SrSc4Al5 in P4/mmm was studied in ML-DFT (r2SCAN), where its Pugh's ductility index (B/G) equals 1.8.
Ge-Sb-As glass (39 at.% Sb and 16 at.% As, balance Ge) was studied in ML-r2SCAN+rVV10 (remark: a learned potential made the glass), where its mean nearest-neighbour bond distance equals 2.65 angstrom.
TbAuAl2 in No. 63 was studied in ML-DFT (r2SCAN), where its maximum ρλ over the transport axes equals 27 ×10⁻¹⁶ Ω m².
In2WO6 in No. 136 was studied in ML-DFT (r2SCAN), where its stiffness matrix element C12 equals 183 GPa.
Ba3Ag8Zn3 in No. 71 was studied in ML-DFT (r2SCAN), where its solar absorptance of an opaque sample equals 32 %.
Within ML-DFT (r2SCAN), PdPtAg in No. 156 is found to have a Ranganathan–Ostoja-Starzewski anisotropy index of 1.2.
VPt7Ge2 in No. 139 was studied in ML-DFT (r2SCAN), where its ε_2^inter(3 eV) equals 17.
Within ML-DFT (r2SCAN), VCoAs in No. 62 is found to have a bulk modulus of elasticity of 171 GPa.
AgNb3O8 in P21/c was studied in ML-DFT (r2SCAN), where its ω_LO,max at Γ equals 928 cm⁻¹.
Within ML-DFT (r2SCAN), Sc2IrZn3 in R-3m is found to have a cohesion energy of 3.9 eV per atom.
K2SiSe3 in No. 2 was studied in ML-r2SCAN+rVV10, where its electron DOS mass m_de equals 1.7 mₑ.
Within ML-DFT (r2SCAN), Ir2Rh5Si in No. 55 is found to have a largest atomic magnetic moment of 0.30 μ_B.